Learned estimates of DFT results for real and hypothetical materials

Task: estimate the ML-RPBE result for a RuGa2Cr2(0 0 1) slab (I4/mmm).
Answer: E_ads(S) from RPBE -1.36 eV

Task: estimate the ML-RPBE result for a Rh3La(01-11) slab (R-3m).
Answer: CO adsorption energy (RPBE) -2.34 eV

Task: estimate the ML model of the study of adsorption in HSE06+D4 (starting from r²SCAN's structures) result for a GaCaGe(0001) slab (P-3m1).
Answer: HSE06+D4 adsorption energy of sulfur -2.23 eV

Q: What does an ML model of the study of adsorption in HSE06+D4 (starting from r²SCAN's structures) give for a Ba2Hg2Co2Ti5(0 1 0) slab (Cmce)?
A: The HSE06+D4 adsorption energy of fluorine is -2.40 eV.

Q: What does an ML model of the study of adsorption in HSE06 (starting from r²SCAN+rVV10's structures) give for a Rh4B2Au(1 0 0) slab (Pnma)?
A: The CO adsorption energy (HSE06) is -1.99 eV.

Task: estimate the ML-RPBE result for a Be5CaP4(1 1 0) slab (P2/m).
Answer: E_ads(C) from RPBE 3.92 eV

Q: What does an ML model of the study of adsorption in HSE06 (starting from r²SCAN's structures) give for a GaCu6Mn(20-23) slab (P-6m2)?
A: The oxygen adsorption energy calculated with the HSE06 hybrid functional is 0.18 eV.

Task: estimate the ML model of the study of adsorption in HSE06 (starting from r²SCAN's structures) result for the (111) surface of Sr2Al2Te5 (Fmmm).
Answer: OH adsorption energy (HSE06) -0.13 eV

Q: What does ML-RPBE give for a Mn3Mo2Si(0001) slab (P63/mmc)?
A: The E_ads(H) from RPBE is -0.64 eV.

Q: What does ML-RPBE give for a Hf3SeC4(0 1 0) slab (Cmmm)?
A: The E_ads(O) from RPBE is 0.65 eV.

Task: estimate the ML-RPBE result for a RhY(1 1 0) slab (Pm-3m).
Answer: CO adsorption energy (RPBE) -1.75 eV

Task: estimate the ML model of the study of adsorption in HSE06+D4 (starting from r²SCAN's structures) result for a Zr2ULi6N6(10-11) slab (P-31m).
Answer: HSE06+D4 adsorption energy of nitrogen 0.15 eV

Q: What does ML-BEEF-vdW, on RPBE's structures give for a B3C26N3(11-23) slab (R3m)?
A: The H adsorption energy (BEEF-vdW) is -0.85 eV.

Task: estimate the ML-DFT-r2SCAN result for a Sc3LaO6(1 1 1) slab (Ia-3).
Answer: Ead of N using r²SCAN 1.68 eV

Q: What does ML-RPBE give for a Rh2Y2Se(1 1 -1) slab (C2/c)?
A: The E_ads(O) from RPBE is -1.57 eV.

Q: What does ML-RPBE give for a Sc7CCl12(10-11) slab (R3)?
A: The E_ads(H) from RPBE is -0.34 eV.

Q: What does ML-RPBE give for the (102) surface of Zr2MnAl (P4/mmm)?
A: The CO adsorption energy (RPBE) is -2.05 eV.

Q: What does ML-BEEF-vdW, on RPBE's structures give for a SnPdTe4(0 0 1) slab (P2/m)?
A: The E_ads of CO (BEEF-vdW) is -0.07 eV.

Q: What does an ML model of the study of adsorption in HSE06+D4 (starting from r²SCAN's structures) give for the (110) surface of MnPdGe (Ima2)?
A: The HSE06+D4 adsorption energy of hydrogen is -0.35 eV.

Task: estimate the ML model of the study of adsorption in HSE06 (starting from r²SCAN's structures) result for an AuCdCuSiSe2S2(1 0 0) slab (P21).
Answer: CO adsorption energy (HSE06) -0.49 eV

Q: What does ML-RPBE give for a SnCa4As4(1 1 0) slab (P-43n)?
A: The OOH adsorption energy (RPBE) is 2.30 eV.

Q: What does ML-RPBE give for a HfZn6O8(1 1 0) slab (Fm-3m)?
A: The E_ads(H) from RPBE is -0.18 eV.

Task: estimate the ML-DFT-r2SCAN result for an InCu4Pd4(3 0 1) slab (I4/mmm).
Answer: E_ads of CH3 (r2SCAN) 0.77 eV

Q: What does ML-BEEF-vdW, on RPBE's structures give for a RbMgCuSiSe2S2(1 0 0) slab (P21)?
A: The H adsorption energy (BEEF-vdW) is 1.54 eV.